{"compound": "Rb2CdGeS4", "space_group": "I-42m", "method": "ML-r²SCAN", "net moment [μB/atom]": 0.000}